Neural-network predictions for possibly hypothetical materials.

According to ML-r2SCAN, PrSn<sub>3</sub>Bi<sub>3</sub>Pd<sub>2</sub>Pt<sub>2</sub> (space group I-42m, #121) has a plasma frequency of 3.31 eV.